Estimates, from a fitted model

For each compound: ML-estimated highest optical phonon frequency [cm⁻¹]; ML-estimated characteristic Debye temperature [kelvin]
Cs₂KMnC₆As₆ is 1417 161
Rb₃Sc₂BrO₇ is 753 309
Na₁₀Hg₂O₇ is 501 317
Yb₂SeO₄ is 731 332
Na₁₆Ta₃Re₂Br₁₂N₉ is 753 214
InSnS₃ is 338 216
YV₆Zn₆ClO₂₂ is 934 416
MgLa2S4 is 358 294
Mg2As1.9P0.1O7 is 1060 537
Y₃BiN₆ is 868 416
GaAs₀.₃₃P₀.₆₇ is 370 403
Na₃NbTe₄ is 256 128
BiCaO3 is 580 371
Rb₉V₃P₄Se₁₈ is 478 148
Sr₁₁C₂N₁₀ (P4₂/mnm) is 1686 278
RhCdTe is 187 202